Surrogate-model predictions for materials that may not exist (not first-principles results).

[ML-r²SCAN] HfSi/AlP(110) interface: specific interface energy γi = 1.03 J m⁻²
[ML-r²SCAN] PtAl2/InAlAs2(001) interface: specific interface energy γi = 0.94 J m⁻²
[ML-r²SCAN] Ni2Ga3 on Si(111): specific interface energy γi = 0.75 J m⁻²
[ML-r²SCAN] Er5Si3/AlAs(001) interface: specific interface energy γi = -0.35 J m⁻²
[ML-r²SCAN] NbPtSi/α-Ga2O3(0001) interface: specific interface energy γi = 0.24 J m⁻²
[ML-r²SCAN] Er5Ga3 on CdS(000-1): specific interface energy γi = -2.75 J m⁻²
[ML-r²SCAN] Y3Si5/AlP(110) interface: specific interface energy γi = 0.24 J m⁻²
[ML-r²SCAN] ScSe/c-BN(110) interface: specific interface energy γi = 2.59 J m⁻²
[ML-r²SCAN] HfB2 on GaP(110): specific interface energy γi = 1.61 J m⁻²
[ML-r²SCAN] RhSb on Ga2AsSb(110): specific interface energy γi = 0.53 J m⁻²
[ML-r²SCAN] YAu/CdS(10-10) interface: specific interface energy γi = -1.63 J m⁻²
[ML-r²SCAN] NiBi2/GaSb(001) interface: specific interface energy γi = 0.45 J m⁻²
[ML-r²SCAN] TiCu2Al on CdS(10-10): specific interface energy γi = 0.26 J m⁻²
[ML-r²SCAN] YH2/AlGaN2(0001) interface: specific interface energy γi = 0.66 J m⁻²
[ML-r²SCAN] RuAl on InAlAs2(001): specific interface energy γi = 1.03 J m⁻²
[ML-r²SCAN] Ti/CdSe(10-10) interface: specific interface energy γi = -0.78 J m⁻²
[ML-r²SCAN] LaZn/SiGe(110) interface: specific interface energy γi = -0.99 J m⁻²
[ML-r²SCAN] Ti3Cu4/AlSb(001) interface: specific interface energy γi = 0.32 J m⁻²
[ML-r²SCAN] La3Te4/AlGaN2(10-10) interface: specific interface energy γi = 1.15 J m⁻²
[ML-r²SCAN] VPt2/InAs(110) interface: specific interface energy γi = 0.88 J m⁻²
[ML-r²SCAN] Ag3Sn/GaN(0001) interface: specific interface energy γi = 1.35 J m⁻²
[ML-r²SCAN] Zr3Ga2 on GaN(000-1): specific interface energy γi = -0.40 J m⁻²
[ML-r²SCAN] BeCu/AlN(10-10) interface: specific interface energy γi = 2.05 J m⁻²
[ML-r²SCAN] Rh/AlAs(110) interface: specific interface energy γi = -0.23 J m⁻²